Estimates, from a fitted model

Columns: ML-estimated elastic stiffness constant C11 [GPa]; ML-estimated Debye temperature [K]; ML-estimated volume per atom [Å³/atom]; ML-estimated Young modulus [GPa]
Zn₀.₇₄Fe₀.₁₈Mg₀.₀₇₃₆Pb₀.₀₀₆₄Al₂O₄ = 288 740 9.6 264
PTe = 58 190 26 40.6
Gd₂Rb₃I₉ = 24.2 110 44 16.6
F₂ = 6.3 160 15.2 8.9
P6422 NP2 = 202 460 15.3 104
BaSe₀.₀₅Br₀.₉₅F = 69 220 25 47.0
GeNi2 = 233 340 11.6 135
ZrSi₂Ru₂ = 333 420 15.1 258
SnAu2 = 136 160 19.5 72
F-43m AlIn4N5 = 226 430 14.3 170
Mo₀.₉₈Re₀.₀₂ = 461 450 15.5 327
CaCu = 51 240 25 37.4
ZnRu = 274 380 13.7 215
InCr = 129 290 18.1 115
Rb₄EuCl₆ = 34.5 170 35 22.8
Zn0.74Fe0.18Mg0.064Ni0.016Al2O4 = 289 750 9.6 265